Properties predicted by machine learning for known or invented materials (not calculations):

Sb8Te9 [R-3m, No. 166] by ML-r2SCAN+rVV10 (remark: without LO-TO splitting) => highest-frequency Γ mode without LO–TO splitting 173 cm-1
Ba2MnWN4 [Pmn21] by ML-HSE => estimated E_g 2.3 eV
TiMoIn [Pnma, No. 62], interchange of one Mo atom and one Ti atom, charge: 0 by ML-r²SCAN => swap energy ΔE_swap for two nearby atoms 0.3 eV
ZnGeAs2 [I-42d], Li on Zn's site by ML-DD-RSH-CAM (remark: further charges may be stable) => (0/−) level relative to the valence band maximum 0.0 eV
tungsten [Pm-3n, No. 223], dilute Zr impurity by ML-r²SCAN => enthalpy of solution from the pure element 0.5 eV
Sn-terminated Zr2SnC(0001) (211 MAX type)–Rh(001) interface by ML-r2SCAN+rVV10 (remark: this method failed a lab check) => ideal work of separation (W_sep) 4.3 J/m²
Ba6Pd3Se6SF8 [P42/m, No. 84] by ML-r2SCAN+rVV10 => ΔE_f -2.6 eV/atom
CdZnO2 [P-4m2], (112) surface by ML-r²SCAN => valence band maximum below the vacuum level 5.8 eV
PbO(001) (litharge type)–Tl(0001) interface by ML-r2SCAN+rVV10 with HSE06 band edges => Φ_Bn 0.6 eV
NaNbO3/KNb0.75Ta0.25O3 heterojunction, (001) orientation, at the in-plane lattice constant of Ba0.5Pb0.5TiO3 by an ML model of a dielectric-dependent hybrid+SOC (remark: this method failed a lab check) => conduction-band offset (KTa0.25Nb0.75O3 minus NaNbO3) -0.2 eV
zinc thiogallate [Fd-3m, No. 227], Zn vacancy (V_Zn) diffusion, ion charge: 2, path: the easiest by ML-r2SCAN on a learned potential's paths => migration barrier 0.9 eV
B22Co73W5 metallic glass by ML-r²SCAN (remark: a learned potential made the glass) => ΔE_f 0.1 eV/atom